Machine-learning estimates, not calculations

Compound  Symmetry  Case  Functional  Result
HfZrO4  -  +2 state of interstitially diffusing Ta, ordered ferroelectric  ML-predicted r2SCAN  migration barrier 2.24 eV
GaN  P63mc  Au interstitial, q = -1, wurtzite  ML-predicted r2SCAN  energy barrier for diffusion (excluding formation) 0.85 eV
ZrN  -  vacancy-assisted Cr on Zr sites (with V_Zr), rock-salt  ML-estimated r2SCAN  migration barrier 3.71 eV
GaSb  F-43m  B migration by the interstitial mechanism, zinc-blende, charge -1  ML-predicted r2SCAN  kinetic barrier to long-range diffusion 0.6 eV
Y2O3  Ia-3  As migration by the vacancy mechanism, bixbyite, on O's site, paired with a vacancy of O, charge -1  ML-HSE06  kinetic barrier to long-range diffusion 3.12 eV
4H-SiC  -  Bi_Si bound to a nearest-neighbour Si vacancy, q = -1  ML-estimated r2SCAN  migration energy 4.16 eV
Ga2O3  C2/m  Pd migration by the interstitial mechanism, β-phase, charge +2  surrogate r2SCAN  migration enthalpy 0.83 eV
zinc-blende GaAs  -  vacancy-mediated Ni_Ga (V_Ga partner) in the 0 charge state  ML-r2SCAN  migration enthalpy 2.27 eV